Learned estimates of DFT results for materials that may not exist (not first-principles results)

Formula & Method & Electron barrier [eV] \\
\hline
CuAu(101) on SrF2(111) (fluorite structure) & ML-r2SCAN+rVV10 with HSE06 band edges & 3.9 \\
Cu (001)/Li3PO4 (010) interface & ML-r2SCAN+rVV10 with HSE06 band edges & 4.1 \\
Pt3Sn(111) on Ga2O3(100) (β-gallia structure) & ML-r2SCAN+rVV10 with HSE06 band edges & 1.0 \\
TiAl (101)/baddeleyite-structured HfO2 (−111) interface & ML-r2SCAN+rVV10 with HSE06 band edges & 1.6 \\